# Estimates from a network trained on simulations for real and hypothetical materials

Calculations on Al5Ag3IrPt (Pm-3m) with ML-r2SCAN yield a direction-averaged coefficient of linear thermal expansion (CLTE) at 300 K of 13.7 ×10⁻⁶ K⁻¹.
With ML-r2SCAN, we obtain for Ta4Si5As3 (P4mm) a direction-averaged coefficient of linear thermal expansion (CLTE) at 300 K of 7.5 ×10⁻⁶ K⁻¹.
Calculations on the Zr-Al-Cu-Au compound Zr8Al4Cu3Au15 (R3m) with ML-r2SCAN, quasi-harmonic to first order yield a mean linear thermal expansion coefficient at 300 K from r2SCAN of 11.8 ×10⁻⁶ K⁻¹.
With ML-r2SCAN, quasi-harmonic to first order, we obtain for the Co-Ni-Pt compound CoNi6Pt14 (R-3) a mean linear thermal expansion coefficient at 300 K from r2SCAN of 10.1 ×10⁻⁶ K⁻¹.
Calculations on GdCuO2 (gadolinium copper oxide) (R-3m) with ML-r2SCAN, quasi-harmonic to first order yield a mean linear thermal expansion coefficient at 300 K from r2SCAN of 2.6 ×10⁻⁶ K⁻¹.
Calculations on ferric iodate (P6_3) with ML-r2SCAN yield a direction-averaged coefficient of linear thermal expansion (CLTE) at 300 K of 15.5 ×10⁻⁶ K⁻¹.
With ML-r2SCAN, quasi-harmonic to first order, we obtain for Hf2Si (I4/mcm) a mean linear thermal expansion coefficient at 300 K from r2SCAN of 6.8 ×10⁻⁶ K⁻¹.
Calculations on Rh4O3 (rhodium oxide) (I4_1/amd) with ML-r2SCAN yield a direction-averaged coefficient of linear thermal expansion (CLTE) at 300 K of 6.1 ×10⁻⁶ K⁻¹.
Calculations on the La-Zr-Sn-Pt compound La3Zr2Sn3Pt7 (Pmm2) with ML-r2SCAN yield a direction-averaged coefficient of linear thermal expansion (CLTE) at 300 K of 9.7 ×10⁻⁶ K⁻¹.
Calculations on Al7C3N3 (P6_3mc) with ML-r2SCAN yield a direction-averaged coefficient of linear thermal expansion (CLTE) at 300 K of 4.6 ×10⁻⁶ K⁻¹.
Calculations on Pr3Cu3Sb4 (I-43d) with ML-r2SCAN, quasi-harmonic to first order yield a mean linear thermal expansion coefficient at 300 K from r2SCAN of 13.9 ×10⁻⁶ K⁻¹.
Calculations on Ba4PtO6 (R-3c) with ML-r2SCAN yield a direction-averaged coefficient of linear thermal expansion (CLTE) at 300 K of 12.7 ×10⁻⁶ K⁻¹.
Calculations on Co7NiTa16 (Fm-3m) with ML-r2SCAN yield a direction-averaged coefficient of linear thermal expansion (CLTE) at 300 K of 6.6 ×10⁻⁶ K⁻¹.
Calculations on BaCaBi4O12 (barium calcium bismuth oxide) (P-31m) with ML-r2SCAN, quasi-harmonic to first order yield a mean linear thermal expansion coefficient at 300 K from r2SCAN of 7.0 ×10⁻⁶ K⁻¹.
Calculations on MoTcB4 (molybdenum technetium boride) (Pmmn) with ML-r2SCAN, quasi-harmonic to first order yield a mean linear thermal expansion coefficient at 300 K from r2SCAN of 4.6 ×10⁻⁶ K⁻¹.
Calculations on Al3Ni2Ag3Te10Ir2 (Pbcm) with ML-r2SCAN yield a direction-averaged coefficient of linear thermal expansion (CLTE) at 300 K of 9.2 ×10⁻⁶ K⁻¹.
Calculations on AlLiGeSiN4 (Pc) with ML-r2SCAN yield a direction-averaged coefficient of linear thermal expansion (CLTE) at 300 K of 4.1 ×10⁻⁶ K⁻¹.
Calculations on the Pd-Tl compound PdTl (P6_3/mmc) with ML-r2SCAN, quasi-harmonic to first order yield a mean linear thermal expansion coefficient at 300 K from r2SCAN of 15.7 ×10⁻⁶ K⁻¹.
Calculations on CrPuS3 (chromium plutonium sulfide) (Pnma) with ML-r2SCAN, quasi-harmonic to first order yield a mean linear thermal expansion coefficient at 300 K from r2SCAN of 11.2 ×10⁻⁶ K⁻¹.
Calculations on LaBiO3 (lanthanum bismuth oxide) (R-3c) with ML-r2SCAN+U yield a direction-averaged coefficient of linear thermal expansion (CLTE) at 300 K of 5.8 ×10⁻⁶ K⁻¹.
Calculations on HfGa3Re6Zn2 (P3m1) with ML-r2SCAN, quasi-harmonic to first order yield a mean linear thermal expansion coefficient at 300 K from r2SCAN of 7.3 ×10⁻⁶ K⁻¹.
Calculations on Mn2ZnCdO6 (P312) with ML-r2SCAN, quasi-harmonic to first order yield a mean linear thermal expansion coefficient at 300 K from r2SCAN of 7.6 ×10⁻⁶ K⁻¹.
Calculations on the Nb-Ru-Pd compound NbRuPd (Cmcm) with ML-r2SCAN, quasi-harmonic to first order yield a mean linear thermal expansion coefficient at 300 K from r2SCAN of 8.5 ×10⁻⁶ K⁻¹.
Calculations on the Hf-Fe-Co compound Hf6Fe5Co (Immm) with ML-r2SCAN, quasi-harmonic to first order yield a mean linear thermal expansion coefficient at 300 K from r2SCAN of 7.3 ×10⁻⁶ K⁻¹.
With ML-r2SCAN, quasi-harmonic to first order, we obtain for the Sr-Zn-In-Ni compound Sr8Zn6In6Ni3 (Cm) a mean linear thermal expansion coefficient at 300 K from r2SCAN of 18.4 ×10⁻⁶ K⁻¹.
With ML-r2SCAN, we obtain for Ti3InC (titanium indium carbide) (Pm-3m) a direction-averaged coefficient of linear thermal expansion (CLTE) at 300 K of 6.5 ×10⁻⁶ K⁻¹.
Calculations on Ca2V6CoS2O24 (P-31c) with ML-r2SCAN, quasi-harmonic to first order yield a mean linear thermal expansion coefficient at 300 K from r2SCAN of 8.9 ×10⁻⁶ K⁻¹.
With ML-r2SCAN, we obtain for CrB-type manganese monoboride a direction-averaged coefficient of linear thermal expansion (CLTE) at 300 K of 7.3 ×10⁻⁶ K⁻¹.
With ML-r2SCAN, we obtain for LaZnBiO (lanthanum zinc bismuth oxide) (P4/nmm) a direction-averaged coefficient of linear thermal expansion (CLTE) at 300 K of 14.4 ×10⁻⁶ K⁻¹.
With ML-r2SCAN, we obtain for HfTi7 (Fm-3m) a direction-averaged coefficient of linear thermal expansion (CLTE) at 300 K of 7.9 ×10⁻⁶ K⁻¹.
Calculations on Sc10Ge3As3 (P2/c) with ML-r2SCAN, quasi-harmonic to first order yield a mean linear thermal expansion coefficient at 300 K from r2SCAN of 11.4 ×10⁻⁶ K⁻¹.
Calculations on ZrTi2Rh9 (R-3m) with ML-r2SCAN yield a direction-averaged coefficient of linear thermal expansion (CLTE) at 300 K of 8.8 ×10⁻⁶ K⁻¹.